Estimates, from a fitted model

For each compound: ML-estimated thermal conductivity λ [W/(m K)]; ML-estimated enthalpy of formation from the elements [eV/atom]; ML-estimated Debye temperature [kelvin]; ML-estimated average volume per atom [Å³]; ML-estimated bulk modulus [gigapascals]
ZnSm2O4 (I41/amd): 3.41 -3.20 377 14.7 128
Zn2NiSb2: 34.4 -0.24 262 19.4 82
V4BaAs2 (R-3m, #166): 3.75 -0.62 312 18.2 80
Sr4Si4Ge5O22: 3.02 -2.79 515 11.9 124
Gd2.98Pb0.02Co5O12: 5.4 -2.30 476 11.1 178
Cd0.71Mn0.29Te: 1.79 -0.50 157 33 38.4
CaGa2GeS6: 1.25 -1.10 292 22 43.4
MoNCl (P21/c): 26.1 -0.78 303 15.9 55
NiSr2Se2I2O6: 1.18 -1.69 242 19.2 43.3
YRbF4: 2.52 -3.99 306 16.7 48.5
ClF: 1.77 -0.50 167 20 7.7
Al2Zr2K4Te2O15: 2.26 -2.57 504 13.3 108
NdLiSe2: 1.91 -1.89 246 24 42.5
W0.3Mo0.7S2: 74 -0.96 293 17.7 54
LiY0.99Er0.01F4: 5.6 -4.06 429 12.0 81
RbYTa1.9Nb0.1O7: 1.28 -3.18 372 14.8 93
Li2ZrTe2As2O12: 1.75 -1.90 354 13.6 50
Fe6Cr2O15: 4.38 -1.67 453 12.4 105
Zn3CuIr3Cl20: 1.21 -0.85 162 24 16.6
SmCe2Ca8B7O23: 2.54 -3.31 501 12.4 110
NaYSe2: 3.12 -1.95 267 25 40.9
Y0.995Sm0.005VO4: 9.6 -3.20 474 13.3 133
AuZnLi: 76 -0.42 227 15.1 78
BiPPd5: 18.4 -0.44 210 16.0 149